# Approximate values from a learned model

When the W3Os–a-SiO2 interface is calculated with ML-r2SCAN meta-GGA (remark: a learned potential made the glass), the ideal work of separation with unrelaxed surfaces is 1.72 J/m^2.
When the crystalline Sc3Zr–a-HfO2 interface, interfacial oxygen 7 nm⁻² is calculated with ML-r2SCAN meta-GGA (remark: a learned potential made the glass), the ideal work of separation with unrelaxed surfaces is 3.39 J/m^2.
When Zr3La on amorphous Al2O3 is calculated with ML-r2SCAN meta-GGA (remark: a learned potential made the glass), the ideal work of separation with unrelaxed surfaces is 2.90 J/m^2.
When the largely disordered Zr3Ni–a-HfO2 interface, interfacial oxygen 4.5 nm⁻² is calculated with ML-r2SCAN meta-GGA (remark: a learned potential made the glass), the ideal work of separation with unrelaxed surfaces is 3.73 J/m^2.